Wherever a method is named below, the value is a machine-learned estimate of what it would give, not a calculation or measurement. Some random noise has been added.

If ML-r2SCAN+rVV10 is used for the CuZn(110)-on-N-ended TaN(0001) (tungsten carbide structure) interface carrying 4.0 H atoms per square nanometre (remark: this method has passed no lab check, and failed one on pairs that react), the resulting relaxed separation work is 1.7 J/m2.
For a system consisting of Y2O3(110) (bixbyite structure) coated with V(110), with H at 3/4 monolayer coverage at the boundary (remark: not checked against measurements), the ML-r2SCAN relaxed work of separation (impurity left on the energetically preferred surface) is 0.83 J/m².
Density functional theory with ML-r2SCAN puts the relaxed work of adhesion for the Ni(111)/Hf-ended orthorhombic perovskite-type SrHfO3(010) interface after the addition of 8.0e14 atoms/cm² of N (remark: not checked against measurements) at about 0.8 J/m2.
Entry for an interface holding 1.4e15 Al atoms per square centimetre between Sn(100) and fluorite-type CoSi2(111) (remark: not checked against measurements): ML-r2SCAN interfacial work of separation (both surfaces relaxed, impurity retained by the one that binds it more strongly) = 0.9 J/m².
System: a layer of Sn(100) on a substrate of W5Si3-type Mo5Si3(101) with 1.3e15 atoms/cm² of F sandwiched between them (remark: not checked against measurements); functional: ML-r2SCAN; relaxed separation work: 0.1 J/m2.
The entry for Al(111)/V-ended VB2(0001) (aluminium diboride structure) with 11.4 atoms of H per square nanometre between film and substrate (remark: this method has passed no lab check, and failed one on pairs that react) records the ML-r2SCAN+rVV10 relaxed adhesion energy (work per area to split the interface, minimized over which surface keeps the impurity) as 1.6 J/m².
With ML-r2SCAN+rVV10, the work of separation (relaxed, with the impurity staying on whichever surface gives the lower energy) for Na(110) in contact with N-ended TaN(11-21) (ε-TaN structure) across an interface containing an amount of Mg equivalent to 0.38 ML (remark: this method has passed no lab check, and failed one on pairs that react) is 1.0 J/m2.
Within the ML-r2SCAN approximation, the relaxed work of separation for the interface between Ni(001) and SrO(001) (rock salt structure) containing 5.7 atoms of S per square nanometre (remark: not checked against measurements) takes the value 0.2 J/m².
The ML-r2SCAN+rVV10 impurity-modified work of separation for the Al3Sc(111)-on-TiSi(001) (FeB structure) interface carrying 0.60 ML of O (remark: this method has passed no lab check, and failed one on pairs that react) is about 0.8 J/m2.
At the ML-r2SCAN level, the relaxed separation work for a film of Rh(111) on Pt-ended PtCoO2(0001) (delafossite structure) with 0.57 ML of P at the interface (remark: not checked against measurements) is 3.53 J/m2.
In this work, the work of separation after relaxation for HfO2(101) (tetragonal zirconia structure) covered first with B at 0.14 monolayer coverage and then with Pd(111) (remark: this method failed a lab check: a work of adhesion's change between two substrates) at the ML-r2SCAN+rVV10 level is about 1.79 J/m².
If ML-r2SCAN is used for a film of Pb(001) on Mo2C(101) (ζ-Fe2N structure) with 8.6e14 atoms/cm² of B at the interface (remark: not checked against measurements), the resulting work of separation is 0.72 J/m2.
